Neural-network predictions for real and hypothetical materials.

[ML-r²SCAN] monoclinic ordered Ga0.25Al0.75N (Cm, #8): heat of formation = -1.38 eV atom⁻¹